Learned estimates of DFT results for materials that may not exist

ML-r²SCAN+rVV10 run on KBiSe2 in P1, triclinic, (001) slab finished: E_vac − E_VBM = 4.83 eV
ML-r2SCAN run on Pm30MgN30S in R-3, (11-20) surface (remark: 4f levels left out) finished: E_vac − E_VBM = 2.88 eV
ML-r2SCAN run on spinel ZnSc2S4, (310) slab finished: E_vac − E_VBM = 5.91 eV
ML-r²SCAN+U run on Na4Li2Al12O21 in P-1, (001) surface finished: E_vac − E_VBM = 5.14 eV
ML-r²SCAN+rVV10 run on Sr5GeP2 in Pnma, orthorhombic, (101) slab finished: E_vac − E_VBM = 2.47 eV
ML-r²SCAN+rVV10 run on MnS in R-3m, rhombohedral, (01-12) slab finished: E_vac − E_VBM = 5.47 eV
ML-r2SCAN run on SiSe2O8 in P-1, triclinic, (10-4) slab finished: E_vac − E_VBM = 9.05 eV
ML-r²SCAN+rVV10 run on Zn(C2NF3)2(AsF6)2 in P21/c, (10-4) surface finished: E_vac − E_VBM = 9.43 eV
ML-r2SCAN run on YbOF in R-3m, (0001) surface finished: E_vac − E_VBM = 6.22 eV
ML-r2SCAN run on CsScHfO4 in Pmc2_1, orthorhombic, (130) slab finished: E_vac − E_VBM = 4.58 eV
ML-r2SCAN run on In2AlN3 in Pna2_1, orthorhombic, (100) slab finished: E_vac − E_VBM = 5.39 eV
ML-r2SCAN run on SrTi2O5 in C2, monoclinic, (20-1) slab finished: E_vac − E_VBM = 5.48 eV
ML-r²SCAN+rVV10 run on Na2Ca3Br8 in P-62m, hexagonal, (11-21) slab finished: E_vac − E_VBM = 6.84 eV
ML-r2SCAN run on ordered In0.5Ga0.5As in R3m, rhombohedral, (11-20) slab finished: E_vac − E_VBM = 5.09 eV
ML-r2SCAN run on Sr4PtO6 in R-3c, rhombohedral, (01-12) slab finished: E_vac − E_VBM = 2.18 eV
ML-r²SCAN+rVV10 run on ordered GaSb0.75As0.25 in Pmn2_1, orthorhombic, (010) slab finished: E_vac − E_VBM = 4.68 eV